Machine-learning estimates, not calculations

CuAu-I ordered InGaAs2, Lu replacing a Ga atom next to Y replacing a Ga atom, an ordered alloy / surrogate HSE06 / binding energy of the 0 complex: -0.08 eV